These calculated values have been blurred a little, so none is exact

We ran approximate DFT (r2SCAN) on migration of the Mo interstitial in tetragonal ZrSiO4 (I41/amd) (zircon-type, doubly positive, unpaired electrons: 2) and found that its energy barrier for migration along [0 0 1] is 1.3 eV.
When the Si–Fe complex (Si_Ga–Fe_Ga) in beta-Ga2O3 (C2/m) is calculated with approximate hybrid DFT (HSE06), the (+/0) defect level above the top of the valence band is 3.36 eV.
When Al on Ge's site next to Bi on Ge's site in diamond-cubic Ge (Fd-3m) is calculated with approximate hybrid DFT (HSE06), the complex binding energy for neutral defects (positive = bound) is 0.96 eV.
When F on O's site next to N on O's site in alpha-quartz SiO2 (P3221) is calculated with approximate hybrid DFT (HSE06), the complex binding energy for F_O[-] + N_O[-] → (F_O–N_O)[2-] (positive = bound) is -0.78 eV.
We ran approximate hybrid DFT (HSE06) on the Si–B complex (Si_C–B_C) in cubic C (Fd-3m) and found that its complex binding energy for B_C[-] + Si_C[0] + h⁺ → (B_C–Si_C)[0] (positive = bound) is -0.14 eV.
When migration of the Ga interstitial in tetragonal GeO2 (P42/mnm) (rutile, triply positive) is calculated with approximate DFT (r2SCAN), the energy barrier for migration along [0 0 1] is 0.57 eV.
When the Mg–C complex (Mg_Al–C_Al) in α-Al2O3 is calculated with approximate hybrid DFT (HSE06) (remark: C_Al–Mg_Al(-4) has rearranged away from the named sites; the host may rearrange around C_Al–Mg_Al(-4); C_Al–Mg_Al(-4) may not be converged; C_Al–Mg_Al(-5) has rearranged away from the named sites; the host may rearrange around C_Al–Mg_Al(-5); some electrons of C_Al–Mg_Al(-5) may be the host's own; C_Al–Mg_Al(-5) may not be converged), the (4-/5-) defect level below the bottom of the conduction band is 0.14 eV.
We ran approximate DFT (r2SCAN) on vacancy-assisted diffusion of substitutional C on N sites in hexagonal AlN (P63mc) (wurtzite, doubly positive) and found that its barrier to migration along the (0 0 1) plane is 3.68 eV.